monoclinic Ag2CaP2 (C2/m) by ML-DFT (PBEsol) → shear modulus G 31.8 GPa